Neural-network predictions for known or invented materials (not first-principles results):

We ran ML-DFT (r2SCAN) on Ba2Y6ScTa3Al3Mo (P21/c) and found that its average speed of sound is 2.39 km/s.